These calculated values have been blurred a little, so none is exact.

What does approximate hybrid DFT (HSE06) give for the 2D migration barrier in the (0 0 1) plane of H_i diffusion in bulk 2H-tungsten(IV) selenide (+1 charge state)? about 0.9 eV.
We report the approximate HSE06 with spin–orbit coupling CBO (second layer − the first layer) for Al0.0625Ga0.9375As0.9375Sb0.0625/AlAs0.875Sb0.125 on GaAs(001) as 0.10 eV.
Checked the approximate HSE06 with spin–orbit coupling VBO (first layer − the second layer) for In0.0625Ga0.9375N/Al0.1875Ga0.8125N on Al0.5Ga0.5N(0001) (remark: this method failed a lab check: barrier for holes) and got 0.1 eV.
What does approximate DFT (r2SCAN) give for the total energy with the impurity replacing P in the fourth atomic layer of InP minus that with it at the main interface site of Se in place of As or P at the interface of In0.5Al0.5As on InP(001) (1.43×10¹⁴ per cm²)? about -0.05 eV.
If approximate r2SCAN+rVV10 with HSE06 band edges is used for a ZrAl3(001)/KN3(112) Schottky contact (remark: this method failed a lab check: a barrier's change between two metals on one substrate), the resulting n-SBH is 1.54 eV.
The approximate hybrid DFT (HSE06) metastable (3-/4-) charge transition level below the CBM for an O vacancy defect next to a Zr vacancy defect in zircon-type ZrSiO4 (remark: v_O–v_Zr(-4) may not be converged) is 1.87 eV.
Method: approximate r2SCAN+rVV10 with HSE06 band edges; property: CBO (top layer − the bottom layer); structure: a MgAl2S4/WS2 heterobilayer; value: 0.52 eV.
